These calculated values have been blurred a little, so none is exact

| Formula | Space group | System | Method | Remark | Result |
|---|---|---|---|---|---|
| β-Ga2O3 | C2/m | defect pair of a Zn-on-Ga substitution and an In-on-Ga substitution (Zn(Ga)–In(Ga)) | approximate HSE06 | - | transition level ε(−/0) measured down from the CBM 3.51 eV |
| theta-Al2O3 | - | defect pair of H in an interstitial position and a N-on-O substitution (H(i)–N(O)) | approximate HSE06 | - | E_bind (isolated defects minus complex) for (N(O)-H(i))′′ formed from N(O)′ + H(i)′ -1.32 eV |
| monoclinic ZrO2 | - | defect pair of a Sr-on-Zr substitution and a C-on-O substitution (Sr(Zr)–C(O)) | approximate HSE06 | the host may rearrange around Sr_Zr(0) | E_bind (isolated defects minus complex) for neutral pair from neutral constituents 5.04 eV |
| BN | P63/mmc | Cl migration by the interstitial mechanism, hexagonal, charge +1 | approximate r2SCAN | The lowest form's or the saddle's largest moves, in the smaller cell and then in HSE06, add up to over 0.8 Å, so HSE06's value is less sure | migration barrier in the (0 0 1) plane 0.24 eV |
| 4H-SiC | - | defect pair of a C monovacancy and a F-on-C substitution (V(C)–F(C)) | approximate HSE06 | - | transition level ε(−/0) measured from the VBM 2.36 eV |
| 2H-MoS2 | - | defect pair of a Re-on-Mo substitution and an O-on-S substitution (Re(Mo)–O(S)) | approximate HSE06 | the donor level of Re_Mo is probably too deep | E_bind (isolated defects minus complex) for (O(S)-Re(Mo))^{×} formed from O(S)^{×} + Re(Mo)^{×} -0.16 eV |
| monoclinic HfO2 | P2_1/c | defect pair of H in an interstitial position and a Ca-on-Hf substitution (H(i)–Ca(Hf)) | approximate HSE06 | - | transition level ε(3−/−) measured from the VBM 4.92 eV |
| MgO | - | defect pair of a Sc-on-Mg substitution and a B-on-Mg substitution (Sc(Mg)–B(Mg)) | approximate HSE06 | - | E_bind (isolated defects minus complex) for (B(Mg)-Sc(Mg))^{•} formed from B(Mg)^{×} + Sc(Mg)^{•} 0.43 eV |
| HfZrO4 | Pc | defect pair of a Zr monovacancy and a Ta-on-Hf substitution (V(Zr)–Ta(Hf)), compositionally ordered alloy | approximate HSE06 | the host may rearrange around Ta_Hf–v_Zr(0); Ta_Hf–v_Zr can rearrange into a lower defect; the host may rearrange around v_Zr(-1); v_Zr can rearrange into a lower defect | E_bind (isolated defects minus complex) for (Ta(Hf)-V(Zr))^{×} formed from Ta(Hf)^{•} + V(Zr)′ 0.52 eV |
| quartz (SiO2) | P3_221 | defect pair of Li in an interstitial position and a Si monovacancy (Li(i)–V(Si)) | approximate HSE06 | the atom fills the vacancy; v_Si–Li_i(-3) may not be converged; v_Si(-4) may not be converged; the host may rearrange around Li_i(-1) | E_bind (isolated defects minus complex) for n-type limit, E_F = E_c 3.66 eV |
| zincblende ZnS | F-43m | Mo interstitial migration, triply positive, unpaired electrons: 3 | approximate r2SCAN | - | three-dimensional migration energy 0.85 eV |
| Si | - | defect pair of Mn in an interstitial position and a substitutional Au impurity (Mn(i)–Au(Si)) | approximate HSE06 | - | E_bind (isolated defects minus complex) for (Au(Si)-Mn(i))^{×} formed from Au(Si)′ + Mn(i)^{•} 2.01 eV |
| zinc-blende GaAs | F-43m | N on As's site next to interstitial Li | approximate HSE06 | - | E_bind (isolated defects minus complex) for neutral pair from neutral constituents -0.32 eV |
| HfSiO4 | I4_1/amd | defect pair of an O monovacancy and a Si antisite on the Hf site (V(O)–Si(Hf)) | approximate HSE06 | the host may rearrange around Si_Hf(+2) | E_bind (isolated defects minus complex) for p-type limit, E_F = E_v 0.31 eV |
| C | Fd-3m | Al on C's site next to As on C's site | approximate HSE06 | - | E_bind (isolated defects minus complex) for (Al(C)-As(C))^{×} formed from Al(C)′ + As(C)^{•} -0.57 eV |
| rutile SnO2 | P4_2/mnm | vacancy-assisted diffusion of substitutional Cl on O sites, triply positive | approximate r2SCAN | - | three-dimensional migration energy 1.68 eV |